* hexagonal Al (space group P63/mmc), Ni in dilute solid solution: ML-r2SCAN heat of solution with respect to the pure elemental solute -0.82 eV
* AgVF6 (space group P-1): ML-r2SCAN valence-band hole effective mass 3.9 m₀
* tetragonal Zn2TeSe (space group I-42d), Ni-on-Zn substitution (Ni_Zn), in the growth that favours it most: ML-r²SCAN+rVV10 with HSE06 band edges (remark: further charges may be stable) formation energy with the Fermi level at midgap 0.65 eV
* trigonal CuSn2Sb3 (space group P3m1): ML-r²SCAN+rVV10, quasi-harmonic to first order r²SCAN orientation-averaged coefficient of linear thermal expansion at room temperature 7.9 ppm/K
* Ge0.15625Co0.84375/Mg0.875Hg0.125S interface on a (110) Ge substrate: ML-HSE06 with spin–orbit coupling (remark: this method failed a lab check) E_v(Co0.84375Ge0.15625) - E_v(Hg0.125Mg0.875S) 1.51 eV
* orthorhombic silicon disulfide (110)/zinc-blende aluminum antimonide (110): ML-r²SCAN+rVV10 with HSE06 band edges E_v(SiS2) - E_v(AlSb) -2.19 eV
* orthorhombic BaZn2O3 (space group Immm): ML-PBE0 predicted energy band gap 3.94 eV
* Rb2TlMg2F7 (space group I4/mmm): ML-HSE06 predicted energy band gap 6.33 eV